Estimates, from a fitted model

# ML-estimated enthalpy of formation from the elements [eV atom⁻¹]; ML-estimated thermal conductivity λ [W m⁻¹ K⁻¹]; ML-estimated modulus of compression [gigapascals]
MnLi8Cl2O4, -2.11, 2.83, 63
CeBrN, -2.06, 4.21, 45.4
GaRh3 intermetallic, -0.36, 20.3, 224
NaS3, -0.56, 1.61, 15.6
zinc magnesium sulfide Zn0.8Mg0.2S, -1.18, 5.8, 73
CuNi3P2O9, -1.88, 4.15, 107
Sb3Ga2, -0.19, 4.90, 51
Se7Cl2, -0.12, 1.01, 12.1
sodium copper sulfide NaCu3S2, -0.55, 0.85, 55
V2Ni2P4Pb8O25, -1.95, 1.21, 70
sodium oxide Na3O, -0.99, 71, 21.9
cerium oxide Ce2O, -2.07, 10.0, 64
potassium gallium hydride K5Ga2H11, -0.25, 1.86, 14.6
Eu2Hf2S7, -1.99, 1.34, 75
Ag9HNi2As4O17, -0.94, 0.94, 78
Cr3Au intermetallic, 0.10, 6.7, 172
Rb5Cr2H2ClO9, -1.86, 1.00, 23.7
Cr2Bi, 0.12, 6.5, 74
Cr0.96Fe0.04, 0.08, 21.9, 165
ordered Al0.25In1.75S3, -0.83, 1.35, 57
gadolinium zinc cobalt oxide GdZn0.9Co0.1O2.968, -2.75, 3.31, 161
CaH4(IO)2, -1.34, 1.26, 19.0
Br6Cs2ErNa, -2.17, 0.51, 17.0
zinc oxide Zn2O, -0.97, 8.3, 79
zirconium germanide ZrGe3, -0.53, 24.6, 109
Cs4NdTiAgCl12, -2.13, 0.362, 19.4
Gd5SeS4ClO6, -2.79, 1.45, 91
sodium sulfide Na2S3, -0.84, 1.68, 21.3
cadmium silicide Cd2Si, 0.02, 7.4, 63
BaTl3Br5, -1.40, 0.304, 18.9
AlTl6Te3HSe, -0.29, 0.422, 21.9
calcium rubidium manganese bromide CaRb3Mn2Br9, -1.83, 0.64, 19.3